Surrogate-model predictions

I41md NbAs(001) on Pm-3m TmTl(100) by ML-r²SCAN+rVV10 → ideal work of separation 3.19 J m⁻²
ScB₂ (0001) covered by NbRh₃ (111) by ML-r²SCAN+rVV10 → ideal work of separation 6 J m⁻²